Predictions of a model fitted to DFT for possibly hypothetical materials

Calculations on MgZn3In4Mo3Pd7 (I4/mmm) with ML-DFT-r2SCAN yield a single-crystal elastic constant C13 of 125 GPa.
With ML-DFT-r2SCAN, we obtain for Sr(OH)Cl (strontium hydroxychloride) (C2/m) a single-crystal elastic constant C13 of 23 GPa.
Calculations on AgSnScO4 (Imma) with ML-DFT-r2SCAN yield a single-crystal elastic constant C13 of 113 GPa.
With ML-r2SCAN+rVV10, we obtain for MgMnIn4S8 (R3m) a single-crystal elastic constant C13 of 44 GPa.
Calculations on GaBO3 (C2/c) with ML-DFT-r2SCAN yield a single-crystal elastic constant C13 of 133 GPa.
Calculations on Ba2TaN3 (C2/c) with ML-DFT-r2SCAN yield a single-crystal elastic constant C13 of 49 GPa.
With ML-DFT-r2SCAN, we obtain for CsNb2OS2 (P4/mmm) a single-crystal elastic constant C13 of 27 GPa.
Calculations on La2Cr4Si5 (Ibam) with ML-DFT-r2SCAN yield a single-crystal elastic constant C13 of 38 GPa.
Calculations on Ba2In3Ga5 (P-4m2) with ML-DFT-r2SCAN yield a single-crystal elastic constant C13 of 31 GPa.
With ML-DFT-r2SCAN, we obtain for Sc2CoAu3 (Pmm2) a single-crystal elastic constant C13 of 82 GPa.
With ML-DFT-r2SCAN, we obtain for Ce2Rh3Al9 (Cmcm) a single-crystal elastic constant C13 of 63 GPa.
With ML-r2SCAN+rVV10, we obtain for Ge2P2H19C31NO13 (Pmma) a single-crystal elastic constant C13 of 14 GPa.
With ML-DFT-r2SCAN, we obtain for La2RuAg (Amm2) a single-crystal elastic constant C13 of 46 GPa.
With ML-DFT-r2SCAN, we obtain for Ba2TaSb4O9 (P4/mmm) a single-crystal elastic constant C13 of 40 GPa.
Calculations on ScGa(PO4)2 (P2_1/m) with ML-r2SCAN+U yield a single-crystal elastic constant C13 of 40 GPa.
Calculations on VCo5Al4 (Pmc2_1) with ML-DFT-r2SCAN yield a single-crystal elastic constant C13 of 108 GPa.
Calculations on La12Zr2C5Se6O3 (P31m) with ML-DFT-r2SCAN yield a single-crystal elastic constant C13 of 59 GPa.
Calculations on Pt5Au (Cmmm) with ML-DFT-r2SCAN yield a single-crystal elastic constant C13 of 214 GPa.
Calculations on W4Mn4Au (Fmmm) with ML-DFT-r2SCAN yield a single-crystal elastic constant C13 of 124 GPa.
Calculations on Ru2CuAl3 (P-3m1) with ML-DFT-r2SCAN yield a single-crystal elastic constant C13 of 103 GPa.
With ML-DFT-r2SCAN, we obtain for LuCo (Cmcm) a single-crystal elastic constant C13 of 61 GPa.
Calculations on SrNi2Ir (R3m) with ML-DFT-r2SCAN yield a single-crystal elastic constant C13 of 26 GPa.
Calculations on C6H16Br6N4O4W (P-1) with ML-r2SCAN+rVV10 yield a single-crystal elastic constant C13 of 12 GPa.
Calculations on NaHfTi3FeN2 (Cm) with ML-DFT-r2SCAN yield a single-crystal elastic constant C13 of 54 GPa.